ML-r²SCAN gives Mg₄Se₃O (space group P4̄3m) a mean linear CTE at 300 K of 5.9 ppm/°C.
ML-r²SCAN gives ZrTi₂Co₉ (space group R3̄m) a mean linear CTE at 300 K of 10.6 ppm/°C.
ML-r²SCAN+rVV10 gives In₈As₇P (space group P1̄) a mean linear CTE at 300 K of 5.1 ppm/°C.
ML-r²SCAN+rVV10, quasi-harmonic to first order gives InTe2Se (space group P21/c) an average linear CTE at 300 K (r2SCAN) of 16.1 ppm/°C.
ML-r²SCAN, quasi-harmonic to first order gives Y₄TeWO₁₂ (space group R3m) an average linear CTE at 300 K (r2SCAN) of 7.0 ppm/°C.
ML-r²SCAN predicts that Zr₄AlSnB₂C (space group P6₃/mmc) has a mean linear CTE at 300 K of 7.3 ppm/°C.
ML-r²SCAN+rVV10, quasi-harmonic to first order gives CsZr₄N₅ (space group R3̄m) an average linear CTE at 300 K (r2SCAN) of 8.5 ppm/°C.
ML-r²SCAN, quasi-harmonic to first order gives magnesium orthotellurate (Mg₃TeO₆) (space group P2₁/c) an average linear CTE at 300 K (r2SCAN) of 9.2 ppm/°C.
ML-r²SCAN predicts that Sc₈Ga₂Fe₆B₃ (space group P6₃mc) has a mean linear CTE at 300 K of 9.9 ppm/°C.
ML-r²SCAN, quasi-harmonic to first order predicts that SrCaZr₂O₆ (space group Pmc2₁) has an average linear CTE at 300 K (r2SCAN) of 8.6 ppm/°C.
ML-r²SCAN gives CaYIn₄ (space group P4̄3m) a mean linear CTE at 300 K of 17.7 ppm/°C.
ML-r²SCAN+U gives Ce₇In₇Fe₁₃O₄₁ (space group R3̄c) a mean linear CTE at 300 K of 8.7 ppm/°C.